Properties predicted by machine learning for materials that may not exist:

With ML-r²SCAN+U+rVV10, we obtain for Co$_{2}$TlCsCl$_{8}$ (P-1, triclinic) a m$_{e}$* (DOS) of 13.4 m0.